Rough figures, taken from calculations and perturbed at random

crystal; space group; case; functional; remark; long-range migration barrier (in all three dimensions) [eV]
TaC; Fm-3m; Pt(Ta) diffusing via V(Ta), rock-salt; approximate r2SCAN; "The search reached its limit of time before it had tried every likely hop, so a lower path is likelier than usual; The lowest form has the vacancy as far from the guest as the definition allows, so they may repel, and be kept together only by the definition"; 4.63